Task: estimate the ML-HSE06 with spin–orbit coupling result for the GaAsSb (12.5% Sb)/In₀.₁₈₇₅Al₀.₈₁₂₅As₀.₅₆₂₅P₀.₄₃₇₅ interface, (001) orientation, at the in-plane lattice constant of GaAs (remark: this method failed a lab check).
Answer: VBM of GaAs₀.₈₇₅Sb₀.₁₂₅ relative to In₀.₁₈₇₅Al₀.₈₁₂₅As₀.₅₆₂₅P₀.₄₃₇₅ 0.85 eV